Estimates for ideal, clean interfaces

Cmce CoGe2(111) on P4/mmm FePt(001) by ML-estimated r2SCAN+rVV10 => work of separation 4.12 J m-2
film of tetragonal YSi2(101) on Y2BiO2(001) by ML-estimated r2SCAN+rVV10 => work of separation 2.2 J m-2